Estimates, from a fitted model

Each compound, then its ML-estimated linear thermal expansion coefficient [ppm/K]
Ti₁.₂Zr₄.₈N: 8
KYb(SO₄)₂: 15
CeAl13: 16
ordered Hf₀.₅Ti₀.₅S₂: 14
V₆Ge₃Pt₈: 11
ScOs₁.₉₃Si₂.₀₇: 7.7
LuAlNi: 13
Sn0.91Ge0.09Te: 19
Cr0.9905Zr0.0095: 7.1
Y2CoRh5B2: 10
NaVN2: 14
SnInGaSe₄: 13
In4Sn0.6Te2.4O12: 13
K₀.₉₉Na₀.₀₁Cl: 39
Li2InN: 21
Gd₃Sn (No. 221): 13
BaFe₂Te₄: 18
InMo₃: 7.1
GdAl₁₃: 17
Rb3Zn2Br7: 34
Na₂Zn₃SiNiO₇: 10
AlC₄SiZr₆: 8
Si₂Sc₃ (No. 127): 12
Ca₄TbB₃S₁₀: 11